# Estimates from a network trained on simulations for possibly hypothetical materials (not first-principles results)

When Rb4Ta9Ti3Cd34 (space group Amm2) is calculated with ML-r2SCAN meta-GGA, the plasma frequency is 2.27 eV.

When an amorphous SiO2/HfO2 stack with an oxide layer whose cations are 75% titanium and 25% bismuth is calculated with ML-r2SCAN meta-GGA (remark: a learned potential made the glass; this method failed a lab check; the HfO2 is largely crystalline), the threshold shift is -0.265 V.

We ran ML-r2SCAN+rVV10 on the (10-10) surface of GdAl3C3 (space group P63/mmc) and found that its ionization energy is 3.86 eV.

When the GaN(10-10)/TiIr interface is calculated with ML-r2SCAN with HSE06 band edges (remark: this method failed a lab check), the electron barrier is 0.67 eV.

We ran ML-r2SCAN+rVV10 on monolayer InSe on TiN(110) and found that its unrelaxed work of separation is 2.42 J/m².

We ran ML-r2SCAN+rVV10 on platinum monosulfide (space group Pbcn, orthorhombic) and found that its bulk modulus is 152 GPa.

We ran ML-r2SCAN meta-GGA on a dilute La solute in Sc (space group P63/mmc) and found that its heat of solution from its element is 0.66 eV.

When I on Te's site in TeO2 (space group P212121) is calculated with ML-DD-RSH-CAM (remark: further charges may be stable), the transition level above valence band (+1/0) is 3.03 eV.

When WNi9Al2 (space group P4/mmm) is calculated with ML-r2SCAN meta-GGA, the estimated band gap is 0.00 eV.

When MnTiNaC (space group Cm, monoclinic) is calculated with ML-r2SCAN meta-GGA, the bulk modulus is 54 GPa.

When ZnCaN2 (space group Ama2, orthorhombic) is calculated with ML-r2SCAN meta-GGA, the energy of formation is -0.48 eV/atom.

When a V_P center in AlInP2 (space group R3m, rhombohedral) is calculated with ML-DD-RSH-CAM (remark: further charges may be stable), the transition level above valence band (0/-1) is 1.44 eV.

We ran ML-r2SCAN meta-GGA on Pd2Mg3Sc (space group Pmc21, orthorhombic) and found that its shear modulus is 22.3 GPa.

When the MgPbTl2O6(01-12) surface (space group R3, rhombohedral) is calculated with ML-r2SCAN meta-GGA, the surface energy is 0.99 J/m2.

When the Zn_Rh + Rh_Zn antisite pair in ZnRh3Ni4 (space group I4/mmm, tetragonal) (charge: 0) is calculated with ML-r2SCAN meta-GGA, the energy to exchange two nearby atoms is -0.01 eV.

When Ir2LaSr3O9 (space group C2/c, monoclinic) is calculated with ML-HSE06 hybrid DFT, the estimated band gap is 0.71 eV.

When Fd-3m C(111) on R-3m RbLuS2(10-14) is calculated with ML-r2SCAN+rVV10 (remark: this method failed a lab check), the work of separation is 1.55 J/m².

We ran ML-r2SCAN meta-GGA on In6Zn10Al9Na15S40 (space group C2/m, monoclinic) and found that its shear modulus is 24.0 GPa.

We ran ML-r2SCAN with HSE06's shift on amorphous Si53Sr27Hf12Ti8 oxide (remark: a learned potential made the glass; this method failed a lab check) and found that its estimated Tauc gap is 4.67 eV.

We ran ML-r2SCAN+U on In5CrO2F10 (space group P-6, hexagonal) and found that its bulk modulus is 92 GPa.

When CuBiIn2Br6 (space group Fm-3m, cubic) is calculated with ML-r2SCAN+rVV10, the energy of formation is -0.63 eV/atom.

We ran ML-r2SCAN with HSE06 band edges on N on O's site in Na5Pr4Si4O16F (space group I-4) (remark: further charges may be stable; 4f levels left out) and found that its transition level above valence band (+1/0) is 1.46 eV.

When HfPd3 on GaN(000-1) is calculated with ML-r2SCAN meta-GGA, the interface energy is 1.68 J/m².

When a N_As center in ruthenium diarsenide (space group Pnnm, orthorhombic) (in the growth that favours it most) is calculated with ML-r2SCAN with HSE06 band edges (remark: further charges may be stable), the formation energy with Fermi level in mid gap is 3.38 eV.